Calculated results with some random noise added

β-Ga2O3, Mg on Ga's site next to Sn on Ga's site by approximate HSE06 → transition level above valence band (+1/0) 0.07 eV
monoclinic HfO2 [P21/c], S on O's site by approximate HSE06 → +2/0 charge-state transition energy above the VBM 1.59 eV